Estimated by a model fitted to DFT

Formula; Space group; System; Theory; Binding energy (positive if they attract) (Fermi level at the valence band's top) [eV]
ZrSiO4; I41/amd; Sn on Si's site next to W on Si's site; ML-predicted HSE06; 0.01